crystal; space group; functional; spin polarization at EF [%]
Mo2Ge3Pt3; I4/m, No. 87; ML-r2SCAN; 4